Machine-learning estimates.

Compound, Space group, Case, Theory, Remark, Result
TiSi2(111) (C49 type) covered by Fe(110), -, -, ML-r2SCAN+rVV10, this method failed a lab check, separation work 3.77 J m⁻²
Ga3In3Sb4As2, "P2_1/c, #14", -, ML-DFT-r2SCAN, -, r2SCAN-calculated ε_inf 15.2
hafnium strontium phosphide (HfSr2P), "P4_2/n, #86", (100) face, ML-DFT-r2SCAN, -, work function Φ 2.61 eV
La3PO3, "C2/m, #12", -, ML-GW (G0W0@r2SCAN), -, predicted energy gap 2.16 eV
titanium lanthanum telluride (TiLa3Te2), "C2/m, #12", -, ML-r2SCAN+rVV10, -, E_form -1.09 eV per atom
Li12In36Po5Pt2(0001), "P-3, #147", -, ML-DFT-r2SCAN, -, specific surface energy 0.27 J m⁻²
Ca2Ba2As2O, "P3m1, #156", -, ML-DFT-r2SCAN, -, hole mass 0.76 m0
intermetallic BaRhZnIn, "R3m, #160", -, ML-DFT-r2SCAN, -, Drude plasma frequency 4.22 eV